Estimated by a model fitted to DFT

compound, functional, work of separation [J m⁻²]
KAlF4 (001) covered by MgI2 (0001), surrogate r²SCAN+rVV10, 0.1
Pm-3m SrTiO3(100) on I-42m Cu2CdGeTe4(001), surrogate r²SCAN+rVV10, 0.7